# Predictions of a model fitted to DFT

Crystal; Space group; Functional; Bulk modulus B [GPa]
rhombohedral Er3Al4Ga9Ag5; R3; ML-r²SCAN; 87
tetragonal NaMgGaSiAu3; I4mm; ML-r²SCAN; 73
Ag6TeF12; R-3; ML-r²SCAN; 58
rhombohedral CuSc3O6; R3; ML-r²SCAN; 184
triclinic Mg5InAl9Te20; P1; ML-r2SCAN+rVV10; 30.3
orthorhombic Na2Mg3Pb2; Ibam; ML-r²SCAN; 28.6
triclinic MgNi9O10; P-1; ML-r²SCAN; 209
tetragonal CuScOTe; P4/nmm; ML-r²SCAN; 90